Estimates for ideal, clean interfaces

Within surrogate r2SCAN+rVV10, NiAs(10-11) deposited on CuInSe2(110) (remark: this method failed a lab check: work of separation) is found to have a W_sep of 1.3 J m⁻².